Formula & Symmetry & Method & Remark & Result \\
\hline
film of TiH$_2$(112) on NaF(100), lattice match 2 & - & ML-r2SCAN+rVV10 with HSE06 band edges & this method failed a lab check & E$_c$ − E$_F$ at the interface 1.8 eV \\
LuAlO$_3$ & Imma & ML-hybrid DFT (HSE06) & - & optical permittivity ε$_{opt}$ 3.8 \\
ScSr$_2$YZn$_2$O$_7$ & P2$_1$ & ML-hybrid DFT (HSE06) & - & optical permittivity ε$_{opt}$ 3.7 \\
amorphous Hf89P11 oxide & - & ML-r2SCAN with HSE06's shift & a learned potential made the glass; this method failed a lab check & estimated E$_{Tauc}$ 5.6 eV \\